rhombohedral AcHFCl (R3̄m) | ML-r2SCAN+rVV10 | hole mass 3.4 m_e
triclinic Ba₂Ni₂B₂S₇ (P1̄) | ML-DFT-r2SCAN | estimated band gap 1.03 eV
In0.6875Al0.3125As0.625P0.375/AlAs on InP(110) | ML-HSE06 + spin-orbit coupling (remark: this method failed a lab check) | electron barrier from the first layer into the second 0.31 eV
triclinic BaCaGeO₄ (P1) | ML-DFT-r2SCAN | shear modulus 31.7 GPa
C solute in hcp Co at 600 K | ML-DFT-r2SCAN | free energy of segregation to grain boundaries -0.56 eV
monoclinic C₁₄H₁₅IO₂ (P2₁) | ML-r2SCAN+rVV10 | mean electron mass 6.3 m_e
cubic ordered LaGa₀.₁₂₅Al₀.₈₇₅O₃ (Pm3̄m) | ML-DFT-r2SCAN | static permittivity 34.5
monolayer WS2 on TiSe2 | ML-r2SCAN+rVV10 with HSE06 band edges (remark: this method failed a lab check) | electron barrier 1.60 eV
interface between ZrSi₂ and AlSb(110) | ML-DFT-r2SCAN | interface energy 0.85 J/m²
hexagonal Ca₃Mn₂Tl₆F₁₉ (P6₃/mmc) | ML-r2SCAN+U | hole mass 16.4 m_e
hexagonal strontium gallate (P6₃22), (202̄1)-oriented surface | ML-RPBE | adsorption energy of C by RPBE 3.99 eV
Im-3m W(100) on Pm-3m RbAu(110) | ML-r2SCAN+rVV10 (remark: this method failed a lab check) | work of separation 1.76 J/m²